compound; symmetry; method; work function [eV]
Cu₂Si₃(0001) slab; P3̄m1; ML-DFT (r2SCAN); 4.62
ReHfP₂(101̄0) slab; P6₃/mmc; ML-DFT (r2SCAN); 4.45
Nb₆TaSb(110) slab; Pmmn; ML-DFT-PBEsol; 4.08
Fe₂Al₂Si₃(100) slab; Pc; ML-DFT (r2SCAN); 4.48